# Machine-learning estimates for known or invented materials (not calculations)

non-crystalline Al<sub>0.7</sub>Sn<sub>0.3</sub>O<sub>1.65</sub> was studied in ML-r2SCAN with HSE06's shift (remark: a learned potential made the glass; this method failed a lab check), where its index of refraction at 633 nm equals 1.820.
Within ML-r2SCAN with HSE06's shift, non-crystalline Sn<sub>0.36</sub>Zn<sub>0.36</sub>Ga<sub>0.28</sub>O<sub>1.5</sub> (remark: a learned potential made the glass; this method failed a lab check) is found to have an index of refraction at 633 nm of 2.018.
Within ML-r2SCAN with HSE06's shift, non-crystalline B<sub>0.48</sub>N<sub>0.52</sub> (ρ = 2.738 g/cm³) (remark: a learned potential made the glass; this method failed a lab check) is found to have an index of refraction at 633 nm of 2.175.
Within ML-r2SCAN with HSE06's shift, amorphous Zr68As27In5 oxide (remark: a learned potential made the glass; this method failed a lab check) is found to have an index of refraction at 633 nm of 2.072.
non-crystalline SiBaO<sub>x</sub>N<sub>y</sub> (Si:Ba = 92:8, O:N = 72:28) was studied in ML-r2SCAN with HSE06's shift (remark: a learned potential made the glass; this method failed a lab check), where its index of refraction at 633 nm equals 1.646.
Within ML-r2SCAN with HSE06's shift, non-crystalline Hf<sub>0.94</sub>Lu<sub>0.06</sub>O<sub>1.97</sub> (remark: a learned potential made the glass; this method failed a lab check) is found to have an index of refraction at 633 nm of 2.088.
Within ML-r2SCAN with HSE06's shift, amorphous Zn80Co20 oxide (remark: a learned potential made the glass; this method failed a lab check) is found to have an index of refraction at 633 nm of 2.080.
non-crystalline Hf<sub>0.93</sub>Ti<sub>0.07</sub>O<sub>2</sub> was studied in ML-r2SCAN with HSE06's shift (remark: a learned potential made the glass; this method failed a lab check), where its index of refraction at 633 nm equals 2.114.
Within ML-r2SCAN with HSE06's shift, amorphous Sn58In19Ni12Al11 oxide (remark: a learned potential made the glass; this method failed a lab check) is found to have an index of refraction at 633 nm of 2.046.
Within ML-r2SCAN with HSE06's shift, amorphous Si63Al32Ba5 oxynitride with 12% N (remark: a learned potential made the glass; this method failed a lab check) is found to have an index of refraction at 633 nm of 1.599.
amorphous Al36Ti32Zr32 oxynitride with 13% N was studied in ML-r2SCAN with HSE06's shift (remark: a learned potential made the glass; this method failed a lab check), where its index of refraction at 633 nm equals 2.199.
amorphous In80Co20 oxide was studied in ML-r2SCAN with HSE06's shift (remark: a learned potential made the glass; this method failed a lab check), where its index of refraction at 633 nm equals 2.142.
non-crystalline La<sub>0.67</sub>Si<sub>0.2</sub>Nb<sub>0.13</sub>O<sub>1.73</sub> was studied in ML-r2SCAN with HSE06's shift (remark: a learned potential made the glass; this method failed a lab check), where its index of refraction at 633 nm equals 1.993.
Within ML-r2SCAN with HSE06's shift, non-crystalline Si<sub>0.57</sub>Nb<sub>0.43</sub>O<sub>2.215</sub> (remark: a learned potential made the glass; this method failed a lab check) is found to have an index of refraction at 633 nm of 1.739.
amorphous Si75Zr15B7Sr3 oxide was studied in ML-r2SCAN with HSE06's shift (remark: a learned potential made the glass; this method failed a lab check), where its index of refraction at 633 nm equals 1.559.
Within ML-r2SCAN with HSE06's shift, non-crystalline Ti<sub>0.69</sub>Hf<sub>0.18</sub>Ta<sub>0.13</sub>O<sub>2.065</sub> (remark: a learned potential made the glass; this method failed a lab check) is found to have an index of refraction at 633 nm of 2.324.
non-crystalline W<sub>0.87</sub>Sr<sub>0.13</sub>O<sub>2.74</sub> was studied in ML-r2SCAN with HSE06's shift (remark: a learned potential made the glass; this method failed a lab check), where its index of refraction at 633 nm equals 1.868.
non-crystalline Zr<sub>0.43</sub>Ti<sub>0.36</sub>Al<sub>0.21</sub>O<sub>1.895</sub> was studied in ML-r2SCAN with HSE06's shift (remark: a learned potential made the glass; this method failed a lab check), where its index of refraction at 633 nm equals 2.179.
Within ML-r2SCAN with HSE06's shift, non-crystalline Si<sub>0.16</sub>B<sub>0.11</sub>N<sub>0.15</sub>Cl<sub>0.58</sub> (ρ = 2.166 g/cm³) (remark: a learned potential made the glass; this method failed a lab check) is found to have an index of refraction at 633 nm of 1.814.
non-crystalline SiLaO<sub>x</sub>N<sub>y</sub> (Si:La = 81:19, O:N = 24:76) was studied in ML-r2SCAN with HSE06's shift (remark: a learned potential made the glass; this method failed a lab check), where its index of refraction at 633 nm equals 2.035.
non-crystalline Al<sub>0.49</sub>Ga<sub>0.27</sub>La<sub>0.24</sub>O<sub>1.5</sub> was studied in ML-r2SCAN with HSE06's shift (remark: a learned potential made the glass; this method failed a lab check), where its index of refraction at 633 nm equals 1.820.
Within ML-r2SCAN with HSE06's shift, amorphous As43Ge43Zn14 oxide (remark: a learned potential made the glass; this method failed a lab check) is found to have an index of refraction at 633 nm of 1.749.
Within ML-r2SCAN with HSE06's shift, amorphous In64Mg20W16 oxide (remark: a learned potential made the glass; this method failed a lab check) is found to have an index of refraction at 633 nm of 2.050.
non-crystalline HfZrO<sub>x</sub>N<sub>y</sub> (Hf:Zr = 51:49, O:N = 75:25) was studied in ML-r2SCAN with HSE06's shift (remark: a learned potential made the glass; this method failed a lab check), where its index of refraction at 633 nm equals 2.360.